A fitted model's guesses (not simulated directly).

ZnSb(100)/HfSiS(001) was studied in ML-r2SCAN+rVV10 (remark: this method failed a lab check), where its work of separation (WoS) equals 0.3 J/m^2.

Ti5VCo6 (space group Immm) was studied in ML-r²SCAN, where its Drude plasma frequency equals 3.2 eV.

Within ML-r2SCAN with HSE06 band edges, a NbIr/In$_2$AsP(001) Schottky junction (remark: this method failed a lab check) is found to have an n-type Schottky barrier of 0.0 eV.

The (11$\bar{1}$) face of O$_6$Pb$_2$Sn (space group C2/c) was studied in ML-r²SCAN, where its E$_{vac}$ − E$_F$ equals 6.6 eV.

The (10$\bar{1}$) face of Co$_3$Mg$_2$O$_8$ (space group C2/m) (from the bulk band edges) was studied in ML-r2SCAN+U, where its IP equals 6.8 eV.

Within ML-HSE06, the (010) surface of Ag2CaSiO4 (space group Pc) (from the bulk band edges) is found to have an IP of 6.3 eV.

Within an ML model of the study of a defect (r2SCAN, against HSE06's band edges), Cu$_{i}$ in Al$_3$InN$_4$ (space group Cm) (remark: further charges may be stable) is found to have an energy of formation of the defect with the Fermi energy at the gap centre, in the growth limit that favours it of 3.4 eV.

Ir$_3$Si$_2$ (space group P$\bar{3}$m1) was studied in ML-r2SCAN, quasi-harmonic to first order, where its mean linear thermal expansion coefficient at 300 K from r2SCAN equals 7 ppm/K.